| compound | symmetry | system | functional | E_vac − E_VBM [eV] |
|---|---|---|---|---|
| (111)-oriented double perovskite Ba2MgMoO6 surface | - | from the bulk band edges | ML-HSE06 hybrid DFT | 4.83 |
| (120)-oriented Pd3PtS4 surface | P42/m | from the bulk band edges | ML-r2SCAN meta-GGA | 5.69 |
| (110)-oriented SrLu5O7(OH)2·H2O surface | P21/c | from the bulk band edges | ML-r2SCAN+rVV10 | 5.04 |
| (112)-oriented Al2GeTe surface | P-4m2 | from the bulk band edges | ML-r2SCAN meta-GGA | 5.00 |
| (201)-oriented Ba2MgAsP surface | C2/m | from the bulk band edges | ML-HSE06 hybrid DFT | 3.03 |
| trimagnesium diborate (Mg3(BO3)2) | R-3c | (10-14) slab, from the bulk band edges | ML-r2SCAN meta-GGA | 6.61 |
| BaMg3V2O8(OH)2 | R-3m | (0001) surface, from the bulk band edges | ML-r2SCAN+U | 5.77 |
| (221)-oriented InMoO4 surface | C2/c | from the bulk band edges | ML-r2SCAN+U | 6.30 |
| (0001)-oriented Na2HfTe3 surface | R-3 | from the bulk band edges | ML-HSE06 hybrid DFT | 3.23 |
| BeP2 | P43212 | (101) surface, from the bulk band edges | ML-r2SCAN meta-GGA | 5.75 |
| silver chromium dioxide (AgCrO2) | R-3m | (10-14) slab, from the bulk band edges | ML-HSE06 hybrid DFT | 5.56 |
| (211)-oriented BaCuSeF surface | P4/nmm | from the bulk band edges | ML-r2SCAN meta-GGA | 3.35 |